Surrogate-model predictions

{"compound": "rutile GeO2", "system": "barium-on-germanium substitution adjacent to lithium in an interstitial position", "method": "ML-estimated HSE06", "binding energy (positive if they attract) (Fermi level at the conduction band's bottom) [eV]": 1.17}